Compound	Space group	Case	Functional	Remark	Result
Ta2RhPd	I4/mmm	-	ML-r²SCAN	-	width of hyperbolic range 0.000 eV
ordered CaSe0.2S0.8	C2/m	Se_i	ML-HSE06	further charges may be stable	transition level below conduction band (+1/0) 2.88 eV
Nb2V3Mn	R3m	-	ML-r²SCAN	-	sunlight absorbed by an opaque piece 37.0 %
Ba2ZnGe2O7	P-42_1m	-	ML-r²SCAN	-	vibrational free energy (50 K) 61.1 meV/atom